Rough figures, taken from calculations and perturbed at random

| Crystal | Space group | System | Method | Remark | Result |
|---|---|---|---|---|---|
| 2H-WSe2 | - | Re substituting for W adjacent to the W vacancy | approximate HSE06 | the donor level of Re_W is probably too deep | binding energy associated with Re_W(+1) + v_W(-2) → Re_W–v_W(-1) 1.27 eV |
| wurtzite GaN | - | complex of an As_N substitution and Si on the Ga site | approximate HSE06 | - | binding energy (positive if they attract) (As_N(0) + Si_Ga(+1) → As_N–Si_Ga(+1)) -0.28 eV |
| α-quartz SiO2 | P3221 | vacant Si site beside a C atom occupying a Si site | approximate HSE06 | C_Si–v_Si(0) may not be converged; the host may rearrange around C_Si–v_Si(-1); C_Si–v_Si can rearrange into a lower defect | transition level above valence band (0/-1) 3.39 eV |
| cubic Y2O3 | Ia-3 | first-neighbour pair formed by a single Y vacancy and Al on the Y sublattice | approximate HSE06 | the host may rearrange around Al_Y–v_Y(0) | neutral-state association energy 0.83 eV |
| 4H-SiC | P63mc | one B atom in place of a host C atom with B at a site normally held by Si as its nearest neighbour | approximate HSE06 | - | transition level above valence band (-1/-2) 1.78 eV |
| fluorite CaF2 | - | 1NN complex of substitutional La on the Ca site with O on the F sublattice | approximate HSE06 | - | location of ε(+1/0) above the valence band edge 2.98 eV |
| 2H-MoS2 | P63/mmc | C_S substitution next to a F_S substitution | approximate HSE06 | - | transition level for 0/-1 relative to the VBM 0.59 eV |
| Cu2O | - | mobile interstitial In in the +1 charge state, cuprite | approximate r2SCAN | - | hopping barrier for long-range diffusion (in all three dimensions) 0.34 eV |
| HfO2 | Pca21 | diffusing H interstitials [-1], polar orthorhombic | approximate HSE06 | - | migration barrier (along [1 0 0]) 0.41 eV |
| ZrSiO4 | I41/amd | N migration by the interstitial mechanism, zircon-type, charge -3 | approximate HSE06 | - | diffusion barrier (in all three dimensions) 1.41 eV |
| ZnSe | - | interstitial Zr atoms carrying total charge +1, zinc-blende, unpaired electrons: 3 | approximate HSE06 | The search reached its limit of time before it had tried every likely hop, so a lower path is likelier than usual; If the spin changes on the way, to 1 unpaired electrons, the barrier in r2SCAN could be as low as 0.78 eV | rate-limiting migration barrier (in all three dimensions) 1.93 eV |
| monoclinic Ga2O3 | - | nearest-neighbour pair of N at a site normally held by O and Fe on the Ga sublattice | approximate HSE06 | the host may rearrange around Fe_Ga–N_O(+5); Fe_Ga–N_O(+5) may not be converged; the host may rearrange around Fe_Ga–N_O(+4); Fe_Ga–N_O(+4) may not be converged | position of the +5/+4 level above the VBM 0.28 eV |
| monoclinic ZrO2 | - | Cl in place of one O atom | approximate HSE06 | - | 0/-1 level below the conduction band minimum -0.08 eV |
| In0.5Ga0.5As, with In and Ga in alternate (001) planes (the real alloy is mostly random) | - | Te substituting for As next to a vacancy on the Ga site | approximate HSE06 | - | transition level for -1/-2 relative to the VBM 0.81 eV |
| BeO | P63mc | 0 state of Co in interstitial configuration, wurtzite, unpaired electrons: 1 | approximate r2SCAN | - | long-range migration barrier (within the (0 0 1) plane) 0.17 eV |
| zinc-blende GaAs | - | interstitial Sn atom [0] | approximate r2SCAN | The lowest form's or the saddle's largest moves, in the smaller cell and then in HSE06, add up to over 0.8 Å, so HSE06's value is less sure | activation energy for migration (in all three dimensions) 0.88 eV |